# Learned estimates of DFT results for materials that may not exist (not calculations)

Within ML-r2SCAN, the (100) surface of Ca2AuGa3 (C2) is found to have an electron work function of 3.21 eV.